Machine-learning estimates for known or invented materials (not simulated directly)

[ML-DFT (r2SCAN)] VIr₃ on top of β-Ga₂O₃(100): interface energy = 2.45 J/m²
[ML-DFT (r2SCAN)] TiOs on top of silicon(111): interface energy = 1.07 J/m²
[ML-DFT (r2SCAN)] ZrSi on AlGaN2(0001): interface energy = 0.87 J/m²
[ML-DFT (r2SCAN)] dirhodium phosphide on top of InAlP₂(110): interface energy = 0.79 J/m²
[ML-DFT (r2SCAN)] nickel monosilicide on top of β-Ga₂O₃(2̄01): interface energy = -0.21 J/m²
[ML-DFT (r2SCAN)] ScGa₂ on top of Cd₂SeTe(110): interface energy = 0.22 J/m²
[ML-DFT (r2SCAN)] zirconium dodecaboride on top of zinc oxide (0001̄): interface energy = -1.11 J/m²
[ML-DFT (r2SCAN)] Ti2Ga3 on N-terminated diamond(110): interface energy = 4.74 J/m²
[ML-DFT (r2SCAN)] Tl on AlSb(001): interface energy = 0.54 J/m²
[ML-DFT (r2SCAN)] Ti₂AlC on top of c-BN(110): interface energy = 1.35 J/m²
[ML-DFT (r2SCAN)] molybdenum on top of diamond(110): interface energy = 3.89 J/m²
[ML-DFT (r2SCAN)] PtIn₂ on top of zinc telluride (001): interface energy = 0.78 J/m²
[ML-DFT (r2SCAN)] molybdenum monoboride on top of silicon(111), with segregated As: interface energy = 1.37 J/m²
[ML-DFT (r2SCAN)] Sc₅Sn₃ on top of SiGe(110): interface energy = -0.14 J/m²
[ML-DFT (r2SCAN)] LaRh₃ on top of diamond(100): interface energy = 3.82 J/m²
[ML-DFT (r2SCAN)] palladium on top of gallium nitride (0001̄): interface energy = 0.07 J/m²